compound	symmetry	method	optical absorption coefficient for vertical transitions at a wavelength of 589 nm [per μm]
monoclinic Sr4Ru2H7Mn4O18	P21/c, monoclinic	ML-r²SCAN shifted to the HSE06 gap	2
Sc2SiTe10	P21212	ML-r²SCAN+rVV10 shifted to the HSE06 gap	35
triclinic Ge6H14ClPrZr10O7	P-1, triclinic	ML-r²SCAN+rVV10 shifted to the HSE06 gap	19
Sc2MoF9	P-3m1	ML-r²SCAN+U shifted to the HSE06 gap	0